These calculated values have been blurred a little, so none is exact.

The predicted segregation energy per point defect for the Ru (10-13) grain boundary with O segregated to interstitial sites 1 and 3, using approximate DFT-r2SCAN, is about -1.7 eV.
For reference, the approximate r²SCAN (VASP, on a learned potential's structure, cutoff ev: 450, mesh ang: 32) segregation energy per point defect for a Σ5 (310) CSL boundary in Cu with O-for-Cu substitution at the large-volume site is about -0.40 eV.
Our approximate r²SCAN (Ansatz, on a learned potential's structure, coarse mesh) estimate of the segregation energy per point defect for the (11-22) ruthenium grain boundary containing an interstitial oxygen impurity in cavity 1 is -0.5 eV.
For the segregation energy per point defect for a Σ11(113) grain boundary in Ir with H in hole 1, the approximate HSE06 (Ansatz, on a learned potential's structure, mesh ang: 24) value is about -0.32 eV.
Method: approximate DFT-r2SCAN; property: segregation energy per point defect; structure: the Σ13(320) boundary of Mo with S segregated to the compact substitutional site; value: about -2.6 eV.
For a Σ13(320) grain boundary in Mo, second form, with C in hole 1 and C in hole 2, the segregation energy per point defect at the approximate LDA (VASP, on a learned potential's structure) level of theory is -2.38 eV.
Note that the approximate HSE06 (Ansatz, on a learned potential's structure, mesh ang: 32) segregation energy per point defect for a Σ5(310) grain boundary in Mo with C in hole 1 and O in hole 2 and C for its tight atom is about -2.1 eV.
What does approximate HSE06 (Ansatz, on a learned potential's structure, coarse mesh) give for the segregation energy per point defect of the ruthenium (11-22) grain boundary containing interstitial carbon (site 1) and interstitial oxygen (site 3)? -0.75 eV.
For reference, the approximate r²SCAN (Ansatz, relaxing) segregation energy per point defect for the B-segregated Σ5(210) boundary in Co (interstitial position 1) is about -2.06 eV.
Approximate r²SCAN (VASP, on a learned potential's structure, coarse mesh, spin orbit: True) segregation energy per point defect for a Σ3(112) grain boundary in W with H in hole 3 and P for its tight atom: about -0.46 eV.
The short answer is that the approximate DFT-r2SCAN segregation energy per point defect for a Σ13(320) grain boundary in Mo (second structure) with C at interstitial site 2 is -2.4 eV.
For the Ir Σ11(113) GB with Si substituted at its most open site, we find the approximate r²SCAN (Ansatz, on a learned potential's structure, mesh ang: 24) segregation energy per point defect to be -0.4 eV.
In this work, the segregation energy per point defect for a Σ9(221) grain boundary in Mo with its roomy atom taken out at the approximate DFT-r2SCAN level is about -0.76 eV.
Entry for a Σ5 twist (100) grain boundary in W with N in hole 2: approximate DFT-r2SCAN segregation energy per point defect = -3.18 eV.
If approximate r²SCAN (Ansatz, relaxing) is used for the Cu Σ11(113) GB with C segregated to interstitial site 1 in a 2× supercell, the resulting segregation energy per point defect is about -0.84 eV.
Q: What is the approximate DFT-r2SCAN segregation energy per point defect for a Σ11(113) grain boundary in Co with B in hole 1 and B for its roomy atom? A: -0.6 eV.
Q: What is the approximate HSE06 (Ansatz, on a learned potential's structure, mesh ang: 24) segregation energy per point defect for a Σ3(112) grain boundary in W with C in hole 1, in a 2-fold cell? A: about -2.3 eV.
This section concerns a Σ5(210) grain boundary in Rh with Si in hole 1 and Si in hole 2, whose segregation energy per point defect in approximate r²SCAN (Ansatz, on a learned potential's structure, coarse mesh) is about -0.78 eV.
